| Formula | Space group | Functional | C44 [GPa] |
|---|---|---|---|
| Pb4CaMn5O15 | #12 | ML-r2SCAN+U | 83.4 |
| LaY2Co | C2/m | ML-r²SCAN | 22.4 |
| CeNb3Pb2W3C4 | #65 | ML-r²SCAN | 32.4 |
| HfScCo2Ni2Sb4 | P4/nmm | ML-r²SCAN | 42.4 |
| Bi5Rh | #12 | ML-r²SCAN | 14.1 |
| Ca3Ga2O6 | #139 | ML-r²SCAN | 48.8 |
| As6RuO12 | #2 | ML-r²SCAN | 19.8 |
| Ba3In2MoO9 | Immm | ML-r²SCAN | 74.5 |
| Zn2WO5 | I41/amd | ML-r2SCAN+U | 35.0 |
| Ti8Nb4Ir9 | #25 | ML-r²SCAN | 78.2 |
| Nb3B2SbPt3 | #92 | ML-r²SCAN | 100.4 |
| Hf10Ti4Si2N13 | #12 | ML-r²SCAN | 136.1 |
| Mg2Zn16Ag7Au12 | Fmmm | ML-r²SCAN | 31.9 |
| TiRuIr2 | #189 | ML-r²SCAN | 149.9 |
| Y2PdAuIn4 | #38 | ML-r²SCAN | 36.1 |
| Mg6MnAl2 | P-62m | ML-r²SCAN | 33.0 |